- monoclinic intermetallic CuYMg₄ (C2/c, #15): ML-DFT-r2SCAN cohesive energy 2.52 eV/atom
- rhombohedral Mg₃CrGa₃SeS₈ (R3̄m, #166): ML-DFT-r2SCAN hole polaron binding 73 meV
- Sr2SeS (Cmc21): ML-r2SCAN+rVV10 shifted to the HSE06 gap estimated onset above band gap 0.311 eV
- cubic rhenium arsenide ReAs (P2₁3, #198): ML-r2SCAN+rVV10 and r2SCAN largest longitudinal g 7 mV m/N
- monoclinic barium iron oxide BaFe₂O₃ (Pm, #6): ML-r2SCAN and PBEsol+U refractive index 2.46
- SrZnGeS4 (Fdd2): ML-DFT-r2SCAN r2SCAN gap without the coupling 2.99 eV
- triclinic rubidium iridium neptunium oxide Rb₂IrNp₃O₁₂ (P1̄, #2): ML-r2SCAN shifted to the HSE06 gap onset of direct absorption at 10 per μm 2.40 eV
- triclinic Nb₂U₃O₈(IO₃)₄ (P1̄, #2): ML-r2SCAN shifted to the HSE06 gap+SOC Abbe number 20.1
- tetragonal strontium calcium bismuth selenide Sr₂Ca₂Bi₂Se (I4/mmm, #139): ML-r2SCAN+rVV10 distance to the next valence band 0.051 eV
- monoclinic actinium platinum silicide Ac₃Pt₇Si₄ (C2/m, #12): ML-DFT-r2SCAN interband ε2 (0.75 eV) 38.3
- tetragonal intermetallic Mg₄Ir₃Cu (I4/mmm, #139): ML-DFT-r2SCAN interband ε2 (1.5 eV) 24.8
- tetragonal intermetallic Ca₃MgGa₂ (P4/mmm, #123): ML-DFT-r2SCAN elastic constant (C66) 35.2 GPa
- orthorhombic magnesium calcium oxide MgCa₂O₃ (Cmc2₁, #36): ML-DFT-r2SCAN vibrational free energy (1000 K) -217 meV/atom
- tetragonal intermetallic Mn₆TiCo (P4/mmm, #123): ML-DFT-r2SCAN reflectance (633 nm) 55.1 %
- monoclinic YTaO₄(010)/orthorhombic Gd₃NbO₇(111) junction: ML-r2SCAN+rVV10 shortest distance across 2.05 Å
- trigonal ZrNb₃Si₂B₂ (P3m1, #156): ML-DFT-r2SCAN hydrostatic bulk modulus 185 GPa
- orthorhombic KMgZnCuS₃ (Amm2, #38): ML-r2SCAN+rVV10 cohesive energy 3.62 eV/atom
- tetragonal yttrium titanium nickel boride Y₂TiNi₃B₈ (P4mm, #99), neutral boron vacancy, B-rich: ML-DFT-r2SCAN change of net moment 0.00 μB
- rhombohedral SbAsP₂ (R3m, #160): ML-r2SCAN+rVV10 absorption of a small sphere in water (700 to 1350 nm) 2.85 μm²/μm³
- PbPtSe3 (P21/m): ML-DFT-r2SCAN reflectance (450 nm) 46.6 %
- BaO2 (I4/mmm), C on O's site: ML-DFT-HSE06 (remark: further charges may be stable) transition level below conduction band (0/-1) 0.44 eV
- Al3Sc(111) on Mo2C(111) (ζ-Fe2N structure): ML-r2SCAN+rVV10 (remark: this method failed a lab check) contact angle 12 degrees
- LiMnZrF7 (Cmcm): ML-r2SCAN+U+rVV10 lead of parallel spins over the best other order -2 meV per magnetic atom
- tetragonal TiFeCo₂Ir₂Cu₂ (P4̄m2, #115): ML-DFT-r2SCAN resistivity times mean free path along best axis 12.6 ×10⁻¹⁶ Ω m²
- rhombohedral sodium dysprosium oxide NaDyO₂ (R3̄m, #166): ML-r2SCAN+rVV10 shifted to the HSE06 gap onset of direct absorption at 10 per μm 6.35 eV
- tetragonal Zr₂Pd₂Ag₂ZnAl (P4̄m2, #115): ML-DFT-r2SCAN permittivity at 633 nm (ε2) 13.1
- TlCuBO4 (C2/c), at 300 K: ML-DFT-r2SCAN lattice thermal conductivity 4.5 W/(m K)
- triclinic intermetallic NiRhTaGa (P1, #1): ML-DFT-r2SCAN cohesive energy 5.72 eV/atom
- hexagonal calcium indium gallium oxide Ca₄InGaO₇ (P6₃/mmc, #194), (101̄0) surface plane: ML-DFT-r2SCAN estimated gap at face 1.97 eV
- monoclinic intermetallic Zn₇Pd₁₇Ni₁₂ (C2/m, #12): ML-DFT-r2SCAN universal anisotropy index 1.10
- triclinic zinc lanthanum gallium sulfide Zn₂LaGaS₅ (P1̄, #2): ML-DFT-HSE06 electronic polarisability 28.1 Å³ per formula unit
- orthorhombic Cs₂LiPO₄ (Cmc2₁, #36): ML-r2SCAN shifted to the HSE06 gap Abbe number 64